# A fitted model's guesses for known or invented materials (not simulated directly)

compound; space group; functional; remark; result
PtScPdZn; F4̄3m; ML-r2SCAN meta-GGA; -; volume 16 Å³ per atom
CaH₂; P6₃/mmc; ML-r²SCAN shifted to the HSE06 gap; -; onset of direct absorption at 1 per μm 3.4 eV
ZnInGaTeS₃; P2/m; ML-r2SCAN meta-GGA; -; r2SCAN gap without the coupling 1.4 eV
BaSr2Po3; P-3m1; ML-r²SCAN+rVV10 shifted to the HSE06 gap; -; refractive index at 589 nm (across c) 2.8
ReTcSe2S2; P-1; ML-r2SCAN meta-GGA; -; predicted least direct gap 1.1 eV
Sm₄Er₃AgGe₄S₁₉; P6₃; ML-r2SCAN meta-GGA; 4f levels left out; predicted gap slope with log volume 0.4 eV
BeSb₂H₁₁C₇NO₅; P1̄; ML-r2SCAN meta-GGA; -; r2SCAN gap without the coupling 3.7 eV
CuSb₁₀Se₄S₂O₁₀; C2/c; ML-HSE06 hybrid DFT; -; volume 21 Å³ per atom